These calculated values have been blurred a little, so none is exact.

In the approximate r²SCAN description of a Σ9(114) grain boundary in Mo with S for its roomy atom, the mean segregation energy ΔE_seg per point defect is about -1.67 eV.
Approximate r²SCAN predicts the mean segregation energy ΔE_seg per point defect for a Σ = 11 (113) CSL boundary in iridium with one H atom in each of voids 1 and 2 and Si in place of the tightly packed Ir atom to be about -0.2 eV.
Next is a Σ5(210) grain boundary in Rh with S at interstitial site 1 and substitutional Si at the tight site, where approximate r²SCAN puts the mean segregation energy ΔE_seg per point defect at -1.33 eV.
If you need the mean segregation energy ΔE_seg per point defect for a Σ11(113) Rh GB with C inserted interstitially at position 1, approximate r2SCAN (Ansatz, on a learned potential's structure, mesh ang: 32) gives about -0.08 eV.
Note on the Ru (11-21) GB + C interstitial (site #2): mean segregation energy ΔE_seg per point defect with approximate r2SCAN (Ansatz, on a learned potential's structure, mesh ang: 32) is about -0.65 eV.
Note on a Σ11(332) grain boundary in Mo with its roomy atom taken out: mean segregation energy ΔE_seg per point defect with approximate r2SCAN (Ansatz, on a learned potential's structure, grain ang: 15, mesh ang: 48, relaxed ang: 10) is about -3.17 eV.
[approximate r²SCAN] The mean segregation energy ΔE_seg per point defect for a Σ19 grain boundary on the (331) plane of rhodium with sulfur in interstitial hole 1 is -1.95 eV.
The approximate HSE06 (Ansatz, on a learned potential's structure, mesh ang: 32) number for the mean segregation energy ΔE_seg per point defect of a Σ5 twist (100) grain boundary in Cu with its roomy atom taken out is about -1.08 eV.
The approximate r²SCAN prediction for the mean segregation energy ΔE_seg per point defect of the Mo Σ9(114) GB with S segregated to the spacious substitutional site is -1.8 eV.
The predicted mean segregation energy ΔE_seg per point defect for a Σ11(113) Rh GB with C inserted interstitially at position 1, using approximate r²SCAN, is about -0.33 eV.
The entry for a Σ7(123) grain boundary in W with C in hole 1 records the approximate r2SCAN (Ansatz, relaxing) mean segregation energy ΔE_seg per point defect as about -2.54 eV.
The approximate LDA (Quantum ESPRESSO, on a learned potential's structure) prediction for the mean segregation energy ΔE_seg per point defect of the Ru (10-12) GB + C interstitial (site #1) is about -0.40 eV.
In the approximate r2SCAN (Ansatz, on a learned potential's structure, grain ang: 15, mesh ang: 32, relaxed ang: 10) description of a Σ5(310) grain boundary in Mo with S in hole 1 and S in hole 3, the mean segregation energy ΔE_seg per point defect is -2.57 eV.
The mean segregation energy ΔE_seg per point defect for a Σ5(310) grain boundary in Cu (structure 2) with C at interstitial site 2, according to approximate r2SCAN (Ansatz, on a learned potential's structure, coarse mesh), is 0.02 eV.
Approximate HSE06 (VASP, on a learned potential's structure, coarse mesh) | a Σ5(210) grain boundary in Ir with P in hole 1 | mean segregation energy ΔE_seg per point defect | about -3.0 eV
